Approximate values from a learned model (not simulated directly).

Sr2Zn2Sb2O in P63/mmc was studied in ML-r2SCAN+rVV10 and r2SCAN, where its highest infrared intensity among the vibrational modes equals 1470 km/mol. Within ML-r2SCAN shifted to the HSE06 gap, CuZnW2O8 in No. 1 is found to have a RI at 589 nm of 2.18. NiGa3Bi8 in No. 148 was studied in ML-r2SCAN+rVV10, where its ħω_p (intraband, unscreened) equals 4.21 eV. The point defect C_Se in Cd3Se2S in No. 9 was studied in ML-HSE06 (remark: further charges may be stable), where its trap depth E_c − E_t (0/+) equals 1.05 eV. Within ML-r2SCAN+rVV10, a cubic TiPtGe(110)/cubic CoSi(110) stack is found to have a shortest interatomic distance across the interface of 2.34 Å. Within ML-r2SCAN with HSE06 band edges, O on H's site in CaH4As2O8 in P-1 (remark: further charges may be stable) is found to have a trap depth E_c − E_t (-/0) of 3.27 eV. Within ML-r2SCAN, CaPtIn in P-62m is found to have a small-sphere absorption in water over the 400–700 nm range of 25.0 μm²/μm³. Within ML-r2SCAN, ScPtY in F-43m is found to have an ε_2 at 633 nm of 16.8.